Estimates, from a fitted model

Columns: ML-estimated formation enthalpy [eV/atom]; ML-estimated compression modulus [GPa]; ML-estimated thermal conductivity [W/(m K)]; ML-estimated volume per atom [Å³/atom]
orthorhombic Y<sub>2</sub>Te<sub>3</sub> (yttrium telluride) (Fddd, #70) -1.62, 37, 1.77, 33.9
Sr<sub>2</sub>ZrMn<sub>13</sub>Ga<sub>2</sub>Sn<sub>2</sub> -0.21, 78, 2.59, 17.15
CeFO -4.15, 120, 4.32, 15.42
cubic Rb<sub>2</sub>WI<sub>6</sub> (rubidium tungsten iodide) (Fm-3m, #225) -0.86, 13, 0.63, 40.2
HOs 0.13, 300, 57, 8.52
intermetallic Zr<sub>2</sub>Co<sub>3</sub> -0.37, 150, 9.9, 14.83
Tm<sub>4</sub>Nb<sub>3</sub>Fe<sub>3</sub>O<sub>18</sub> (thulium niobium iron oxide) -3.01, 170, 2.57, 11.94
intermetallic Zr<sub>5</sub>Ga<sub>3</sub> -0.59, 110, 5.2, 20.2
Dy<sub>2</sub>Hf<sub>2</sub>Te<sub>7</sub> (dysprosium hafnium telluride) -1.23, 39, 0.77, 30.1
La<sub>6</sub>Ni<sub>7</sub>B<sub>4</sub> (lanthanum nickel boride) -0.39, 90, 8.2, 17.86
orthorhombic intermetallic MgAl<sub>2</sub>Ni (Cmcm, #63) -0.38, 90, 55, 15.60
rhombohedral Ga<sub>2</sub>Mo<sub>3</sub>O<sub>12</sub> (gallium molybdenum oxide) (R-3, #148) -2.02, 34, 3.91, 15.51
intermetallic WPt<sub>3</sub> -0.24, 290, 22.8, 14.91
CrF<sub>6</sub> (chromium fluoride) -2.03, 11, 1.57, 13.44
K<sub>3</sub>H<sub>8</sub>C<sub>10</sub>N<sub>17</sub> -0.02, 18, 2.27, 11.94
PbP<sub>2</sub>I<sub>2</sub>Br<sub>16</sub> -0.40, 9, 0.51, 34.8
CaSb (calcium antimonide) -1.03, 42, 2.09, 31.5
AlCuS (aluminum copper sulfide) -0.60, 72, 2.98, 16.84
orthorhombic YTlO<sub>3</sub> (yttrium thallium oxide) (Pnma, #62) -2.38, 150, 3.18, 14.05
AlI2 -0.71, 10, 1.60, 40.5
ZrRu<sub>2</sub>Si (zirconium ruthenium silicide) -0.82, 230, 11.4, 14.47
Cr4NiS8Hg -0.77, 90, 2.11, 17.81
BaPdSeO<sub>6</sub> -1.40, 80, 3.74, 14.51
IrS (iridium sulfide) -0.36, 190, 32.4, 15.41